Neural-network predictions for real and hypothetical materials (not first-principles results).

[ML-r²SCAN] Hf4N2SnTa [P-6m2, #187]: interband part of Im ε(ω) at a photon energy of 1.25 eV = 31
[ML-r²SCAN] Al4Ni5Pt [P4/mmm, #123]: interband part of Im ε(ω) at a photon energy of 1.25 eV = 15
[ML-r²SCAN] Cu2MgY3 [P4/mmm, #123]: interband part of Im ε(ω) at a photon energy of 1.25 eV = 18
[ML-r²SCAN] BiC2SbTi4 [P-6m2, #187]: interband part of Im ε(ω) at a photon energy of 1.25 eV = 27